A fitted model's guesses for possibly hypothetical materials (not first-principles results).

Calculations on LiCa4Cr3N4 (space group Pccm) with ML-DFT-PBEsol yield a predicted electronic band gap of 0.00 eV.